Approximate values from a learned model for real and hypothetical materials (not first-principles results):

MgBe2N2(0001) covered by Mg(0001) by ML-r2SCAN+rVV10 (remark: this method failed a lab check) → work of separation 0.46 J/m²
1L-HfSe2/TaN(100) interface by ML-r2SCAN+rVV10 with HSE06 band edges (remark: this method failed a lab check) → electron barrier 0.16 eV